All results below come from a machine-learned surrogate that estimates what the named method would give; none is a calculation or measurement. Some random noise has been added.

For Sb(Ge)–C(Ge) in zinc blende Si0.5Ge0.5 (chemically ordered alloy), we find the ML-predicted HSE06 hybrid DFT E_bind for neutral defects (positive means attraction) to be about 0.13 eV.
This section concerns the Ag-Hf pair (Ag_{i}–Hf_{Ge}) in zinc blende Si0.5Ge0.5 (chemically ordered alloy), whose binding energy of the complex (neutral pair from neutral constituents, positive means attraction) in ML-predicted HSE06 hybrid DFT is 2.2 eV.
For the vacancy-dopant cluster MgBeV in α-germanium, the overall cluster binding energy (all species neutral, positive when more stable than the fully separated parts) at the ML-predicted HSE06 hybrid DFT level of theory is 2.4 eV.
[ML-predicted HSE06 hybrid DFT] The association energy for neutral defects (positive means attraction) for a Co interstitial defect paired with a Cu interstitial defect in zinc-blende Si₀.₅Ge₀.₅ (atomically ordered alloy) is 0.7 eV.
For a system consisting of the tungsten interstitial neighboring substitutional nickel in α-germanium, the ML-predicted HSE06 hybrid DFT pair binding energy for neutral pair from neutral constituents (positive = bound) is 1.9 eV.
[ML-predicted HSE06 hybrid DFT] The binding energy (positive if they attract) (between neutral defects) for a Hf interstitial neighboring Fe on a lattice site (Hf(i)–Fe(Si)) in diamond cubic Si is about 2.28 eV.
The ML-predicted HSE06 hybrid DFT value of the pairing energy (isolated defects minus complex) for neutral defects for a Fe atom occupying a Si lattice site complexed with a La atom occupying a Si lattice site in zincblende SiGe (F-43m, #216, an ordered alloy) is about 1.24 eV.
For the neutral-interstitial binding energy for the dopant-decorated vacancy Al2V in diamond-cubic germanium with one Na atom in an interstitial position attached, the ML-predicted HSE06 hybrid DFT value is 1.5 eV.
